Ca6Ag5Ge in Cmmm by ML-r²SCAN => imaginary part of the interband dielectric function at 1 eV 31.8
triclinic AlSn₄(PO₄)₆ in P1̄, triclinic, at 300 K by ML-r²SCAN => CV per unit volume 2.07 MJ/(m³ K)
triclinic Ag₂CoSnF₆ in P1̄, triclinic by ML-r2SCAN+U => mean sound velocity vm 1.75 km s⁻¹
La2PdPt3Bi4 in P-4m2 by ML-r2SCAN+rVV10 => reflectivity at 450 nm 47.8 %